# Predictions of a model fitted to DFT for known or invented materials (not simulated directly)

[ML-HSE06 on a learned potential's paths] CdCr2TeO6 (P2_1/c), Cr vacancy hopping, ion charge: 2, path: the easiest: diffusion barrier = 2.78 eV
[ML-HSE06 on a learned potential's paths] NiTeO4 (Pnna), Ni vacancy hopping, ion charge: 2, path: the easiest: diffusion barrier = 1.71 eV
[ML-r2SCAN+rVV10 on a learned potential's paths] Al3LaSe6 (P1), La vacancy hopping, ion charge: 3, path: the easiest: diffusion barrier = 1.73 eV
[ML-r2SCAN on a learned potential's paths] Mo2AcNaO8 (I-4), Ac(i) diffusion, ion charge: 2, path: the easiest: diffusion barrier = 0.78 eV
[ML-r2SCAN on a learned potential's paths] ZnCu2Rb3F9 (Cmcm), F(i) diffusion, ion charge: 2, path: the easiest: diffusion barrier = 0.37 eV
[ML-r2SCAN on a learned potential's paths] Cu3Ta3O (Fd-3m), Cu vacancy hopping, path: the easiest: diffusion barrier = 0.94 eV
[ML-r2SCAN+rVV10 on a learned potential's paths] ordered InP0.75As0.25 (P-43m), In(i) diffusion, path: the easiest: diffusion barrier = 0.82 eV
[ML-r2SCAN+U on a learned potential's paths] WCrPrO6 (P-31c), Pr vacancy hopping, ion charge: 3, path: the easiest: diffusion barrier = 3.35 eV